# Estimates from a network trained on simulations for real and hypothetical materials (not first-principles results)

HfBa₃Se₅ in C2/m, No. 12; ML-r2SCAN meta-GGA; static dielectric constant 23.4
NaSi₂N₃ in Cmc2₁, No. 36; ML-r2SCAN meta-GGA; static dielectric constant 8.4
Cu₁₅CrMn₇Ti₈O₃₉ in Fmm2, No. 42; ML-r2SCAN+U, with HSE06's ε∞; static dielectric constant 18.2
Ga2VBr8 in C2/m; ML-r2SCAN and r2SCAN+rVV10; static dielectric constant 5.14
In₇Y₃Te₂SO₂₂ in C2/c, No. 15; ML-r2SCAN meta-GGA; static dielectric constant 15.7
PuNa₂K₃O₆ in C2/m, No. 12; ML-r2SCAN0; static dielectric constant 9.0
Ce3Cu3Sb4 in I-43d; ML-r2SCAN meta-GGA; static dielectric constant 29.7
Cd₂P₆O₁₇ in P1̄, No. 2; ML-r2SCAN meta-GGA; static dielectric constant 5.88
Ta₂RaK₂O₇ in I4/mmm, No. 139; ML-r2SCAN meta-GGA; static dielectric constant 43.2
Gd₆CoO₁₆S₂ in C2, No. 5; ML-r2SCAN+U and HSE06; static dielectric constant 13.2
Ni₂SrAs₂O₉ in Ama2, No. 40; ML-r2SCAN+U and HSE06; static dielectric constant 10.0
SnKRbSe₂S in P1̄, No. 2; ML-r2SCAN and r2SCAN+rVV10; static dielectric constant 7.4